At the ML-r2SCAN level, the (5-3-22) surface of Na12Cd6In in R-3 shows a vacuum work function of 2.75 eV.

According to ML-r2SCAN+rVV10, the (001) surface of Rh5ZnTe2 in I4/mmm has a vacuum work function of 4.31 eV.

At the ML-r2SCAN level, the (10-12) face of BeAlB4 in P6/mmm shows a vacuum work function of 4.41 eV.

At the ML-PBEsol level, the (100) face of TiTa2N3 in Immm shows a vacuum work function of 3.13 eV.

According to ML-r2SCAN, the (211) face of Li2Zr2Ti8N9 in I422 has a vacuum work function of 3.03 eV.

At the ML-r2SCAN level, the (100) face of TiZr2Sn in P42/n shows a vacuum work function of 3.70 eV.

At the ML-r2SCAN level, the (111) face of Sc2TiSi2 in P4/mbm shows a vacuum work function of 3.96 eV.

According to ML-r2SCAN, the (131) surface of LiMgSn in Cmcm has a vacuum work function of 3.85 eV.